mercury polonide (101) surface (Pnnm, No. 58) by ML-r2SCAN+rVV10 -> surface energy per unit area 0.3 J m-2
melt-quenched amorphous Mg0.51Al0.36Zr0.13O1.31 by ML-r2SCAN+rVV10 (remark: a learned potential made the glass) -> material density 3.4 g/cm^3
Mg2Pd3Sc (111) surface (P4/mmm, No. 123) by ML-r2SCAN -> workfunction 3.9 eV
Cs2RbInSb2 (Ibam), (121) surface by ML-r2SCAN+rVV10 -> ionization potential (IP) 2.6 eV
melt-quenched amorphous silicon aluminum oxynitride (Al/(Si+Al) = 0.17, N/(N+O) = 0.62) by ML-r2SCAN+rVV10 (remark: a learned potential made the glass) -> formation energy per atom (E_form) -1.7 eV per atom
Cu5Pd7Y (010) surface (Imm2, No. 44) by ML-r2SCAN -> workfunction 4.6 eV
Ca4Ge5Si2 (P2/m), (100) surface by an ML model of the study of adsorption in HSE06 (starting from r2SCAN's structures) -> H adsorption energy (HSE06) -0.2 eV
BePd deposited on silicon (100), with interfacial P by ML-r2SCAN -> interfacial energy γ 0.7 J m-2
Al0.9Si0.1O1.55 on an AlGaAs2 substrate by ML-r2SCAN with hybrid band edges (remark: a learned potential made the glass; this method failed a lab check) -> CBO (insulator minus the semiconductor) 1.5 eV
As4Mn2Ni4Zr (Pm, No. 6) by ML-r2SCAN -> heat of formation -0.5 eV per atom
Cs2IN3 (P2_1/c, No. 14) by ML-HSE06 -> high-frequency dielectric constant 2.7
tungsten sulfoselenide (P-6m2, No. 187), Se-on-W antisite defect (Se_W) by ML-DD-RSH-CAM (remark: further charges may be stable) -> acceptor level (0/-) above Ev 1.0 eV